{"formula": "Sr₃BO₃As", "sg": "P6₃/mmc", "case": "La_Sr, at the allowed chemical potentials that minimize its formation energy", "xc": "ML-r2SCAN with HSE06 band edges", "remark": "further charges may be stable", "formation energy with Fermi level in mid gap [eV]": 0.0}
{"formula": "ZnLuAsO", "sg": "R3̄m", "case": "Hᵢ", "xc": "an ML model of the study of a defect (r2SCAN, against HSE06's band edges)", "remark": "further charges may be stable", "defect's formation energy in mid-gap, under the growth that favours it [eV]": 0.5}
{"formula": "scandium sesquiselenide", "sg": "Fddd", "case": "Sn_Se", "xc": "an ML model of the study of a defect (r2SCAN, against HSE06's band edges)", "remark": "further charges may be stable", "defect's formation energy in mid-gap, under the growth that favours it [eV]": 1.9}
{"formula": "Cu2InAlS4", "sg": "I-4", "case": "Zn on Cu's site, in the growth that favours it most", "xc": "ML-r2SCAN with HSE06 band edges", "remark": "further charges may be stable", "formation energy with Fermi level in mid gap [eV]": 0.3}
{"formula": "Na₂HfB₂O₆", "sg": "R3̄", "case": "Fe_Hf, at the allowed chemical potentials that minimize its formation energy", "xc": "ML-r2SCAN with HSE06 band edges", "remark": "further charges may be stable", "formation energy with Fermi level in mid gap [eV]": 0.1}
{"formula": "SnZnBaS₄", "sg": "Fdd2", "case": "Sb_Sn, at the allowed chemical potentials that minimize its formation energy", "xc": "ML-r2SCAN+rVV10 with HSE06 band edges", "remark": "further charges may be stable", "formation energy with Fermi level in mid gap [eV]": 0.8}
{"formula": "Li₄Na₈Ba₃Se₉", "sg": "P1̄", "case": "Se_Ba, at the allowed chemical potentials that minimize its formation energy", "xc": "ML-r2SCAN+rVV10 with HSE06 band edges", "remark": "further charges may be stable", "formation energy with Fermi level in mid gap [eV]": 1.4}
{"formula": "V₂O₉Se₂", "sg": "P2₁/c", "case": "Ge_V, at the allowed chemical potentials that minimize its formation energy", "xc": "ML-r2SCAN+rVV10 with HSE06 band edges", "remark": "further charges may be stable", "formation energy with Fermi level in mid gap [eV]": 2.0}